Reminder to self: ML-estimated band gap of Mg(BiO₂)₂ = 2.34 eV. Reminder to self: ML-estimated band gap of Zn₀.₉₅₁Cu₀.₀₁₄₁O₀.₀₆S₀.₉₄ = 3.22 eV.